{"formula": "La(111) in contact with wurtzite-type AlN(11−20)", "xc": "ML-r2SCAN+rVV10", "remark": "this method failed a lab check", "separation work [J/m^2]": 1.98}
{"formula": "YMg11Cu", "sg": "C2/m", "xc": "ML-r²SCAN", "B_0 [GPa]": 44.8}
{"formula": "MgPTe", "sg": "P4/nmm", "case": "(001) slab", "xc": "ML-r²SCAN", "WF [eV]": 5.34}
{"formula": "CdCa2Se3", "sg": "Cc", "xc": "ML-r2SCAN+rVV10, averaged at 300 K", "avg. m_h* [m_0]": 2.24}